# Approximate values from a learned model for materials that may not exist

When the (110) surface of CaBa₂Si₂O₇ in C2/c, no. 15 (from the bulk band edges) is calculated with ML-r2SCAN, the ionization energy is 6.20 eV.
When a-Ge₅₂S₂₂Te₂₆ is calculated with ML-r2SCAN (remark: a learned potential made the glass), the DC dielectric constant is 25.9.
When AlGa₂InO₆ in C2, no. 5 is calculated with ML-r2SCAN+U, with HSE06's ε∞, the static k value is 10.2.
We ran an ML model of the study of adsorption in HSE06 (starting from r2SCAN's structures) on the (112) surface of ZrYAsS in P4/nmm, no. 129 and found that its OH adsorption energy (HSE06) is -1.84 eV.
We ran ML-r2SCAN+rVV10 on the (331) surface of LiRb₂SbCl₆ in Fm3̄m, no. 225 and found that its surface formation energy is 0.25 J m⁻².
When the NbS₂/1L-PtS₂ junction is calculated with ML-r2SCAN+rVV10 with HSE06 band edges (remark: this method failed a lab check), the Schottky barrier height for electrons is 1.78 eV.
We ran ML-r2SCAN+rVV10 on RbBaY₂Te₄Au in Pm, no. 6 and found that its K_0 is 37.4 GPa.
When the (103) surface of layered perovskite strontium pyroniobate in Cmc2₁, no. 36 (from the bulk band edges) is calculated with ML-HSE06, the ionization energy is 7.18 eV.
We ran ML-r2SCAN on amorphous SiO2/HfO2 with an oxide layer of 75% Cs and 25% Ti (remark: a learned potential made the glass; this method failed a lab check; the HfO2 is largely crystalline) and found that its threshold voltage shift is -1.722 V.
When Ba6Ca6Al2BiSb in P1 is calculated with ML-r2SCAN, the elastic shear modulus is 12.2 GPa.
We ran ML-r2SCAN on a-In₀.₄₇Nb₀.₂₅Zn₀.₁₇Ge₀.₁₁O₁.₇₂ (remark: a learned potential made the glass) and found that its DC dielectric constant is 17.1.
We ran ML-r2SCAN+rVV10 with HSE06 band edges on antifluorite K₂S(110)/cubic AlAs(110) and found that its hole barrier from K₂S into AlAs is -1.70 eV.